Surrogate-model predictions

compound	symmetry	system	theory	remark	result
4H-SiC	P63mc	carbon atom occupying a silicon site paired with a Zn_C substitution	estimated HSE06	shallow levels aren't counted	position of the +2/+1 level above the VBM 0.14 eV
alpha-GaN	-	Be_i-Fe_i pair	surrogate HSE06	-	binding energy for Be_i(+2) + Fe_i(+1) → Be_i–Fe_i(+3) -0.73 eV
monoclinic HfO2	-	interstitial Co atoms with charge +3	ML-predicted r2SCAN	-	migration energy 3.76 eV
α-Al2O3	R-3c	Si substituting for Al with substitutional Re on the Al site as its nearest neighbour	ML-estimated HSE06	-	binding energy of the -2 complex 1.17 eV